Surrogate-model predictions for materials that may not exist (not calculations):

ML-r²SCAN run on LaSmCO5 in P1 finished: electronic dielectric permittivity εel (r2SCAN meta-GGA) = 3.62
ML-r2SCAN+rVV10 run on interface between Ga (010) and SnO (001) (litharge type) (remark: this method failed a lab check) finished: interfacial work of separation = 0.79 J m-2
ML-r²SCAN run on crystalline WZr on amorphous HfSiO4 (remark: a learned potential made the glass) finished: work of separation W_sep without relaxation = 2.81 J m-2
ML-r²SCAN run on Ca6Sc3Co3Cu4Ru5 in Cmcm finished: modulus of rigidity = 31.0 GPa
ML-r²SCAN run on V3NiB5 in Cmcm finished: bulk modulus B0 = 292 GPa
ML-r2SCAN on a learned potential's paths run on La2Cu2Pb in Cmmm, vacancy-mediated lead self-diffusion, path: the easiest finished: Em = 1.08 eV
ML-r2SCAN+rVV10 run on ordered Hg0.2Zn0.8S in R3m, (10-14) slab finished: E_surf = 0.64 J m-2
ML-r2SCAN+rVV10 with HSE06 band edges run on tetragonal La2O2Te (101) contacted by cubic MgPd (110), lattice match 2 (remark: this method failed a lab check) finished: Schottky barrier to the conduction band = 1.53 eV